At the ML-DFT (r2SCAN) level, Ni$_4$Cu$_3$In (Pmma, No. 51) shows an ω$_p$ of 4.3 eV. According to ML-DFT (r2SCAN), a Na$_2$MgZn$_2$As$_2$H$_{10}$(010) slab (C2/m, No. 12) has a VBM depth below vacuum of 5.0 eV. According to ML-r²SCAN and r²SCAN+rVV10, AcSI (P3$_2$21, No. 154) has a high-frequency dielectric constant of 4.8. According to ML-r²SCAN+rVV10 with HSE06 band edges, a film of Al$_3$Sc(111) on LaGaO$_3$(120) has a φ$_{Bn}$ of 1.8 eV. At the ML-DFT (r2SCAN) level, a Ba$_3$Lu$_4$O$_9$(11$\bar{2}$0) slab (R32, No. 155) (from the bulk band edges) shows a VBM depth below vacuum of 3.6 eV. At the ML-DFT (PBEsol) level, Au$_2$RuO$_5$ (Amm2, No. 38) shows an estimated E$_{gap}$ of 0.0 eV. At the ML-DFT (r2SCAN) level, MnCr$_8$Co$_3$Ge$_4$ (F$\bar{4}$3m, No. 216) shows an ω$_p$ of 2.2 eV. At the ML-DFT (r2SCAN) level, AgSb(PO$_4$)$_2$ (P$\bar{3}$, No. 147) shows a formation energy from the elements of -1.8 eV atom⁻¹. At the ML-DFT (r2SCAN) level, a neutral Ag vacancy in Ti4AgZn5 (P4/mmm) (Ag-rich) shows an energy of formation of 0.9 eV. According to ML-vdW-DF-cx, an AlCu$_3$Pt$_8$(001) slab (Pbcn, No. 60) has a work function φ of 5.6 eV. According to ML-DFT (r2SCAN), a MgHgF$_4$(11$\bar{1}$) slab (P2$_1$/c, No. 14) has a VBM depth below vacuum of 8.3 eV. At the ML-DFT (r2SCAN) level, Mo$_3$Zn (Pm$\bar{3}$n, No. 223) shows an ω$_p$ of 3.8 eV. According to ML-r²SCAN+rVV10 with HSE06 band edges, O incorporated on the As sublattice (O$_\text{As}$) in In$_2$AsP (P$\bar{4}$m2, No. 115) (defect formation energy minimized over growth conditions) (remark: further charges may be stable) has a defect formation energy E^f for a mid-gap Fermi level of 1.5 eV. According to ML-HSE06 with spin–orbit coupling, the Ga$_{0.5625}$In$_{0.4375}$Sb/AlSb interface on In$_{0.5}$Al$_{0.5}$Sb(110) (remark: this method failed a lab check) has a valence band offset E$_v$(In$_{0.4375}$Ga$_{0.5625}$Sb) − E$_v$(AlSb) of 0.4 eV. According to ML-DFT (r2SCAN), the (110) surface of skutterudite Ru$_{4}$NdSb$_{12}$ has a work function φ of 4.5 eV. According to ML-DFT (r2SCAN), La$_3$Pd$_4$Zn$_4$ (Immm, No. 71) has an ω$_p$ of 3.7 eV.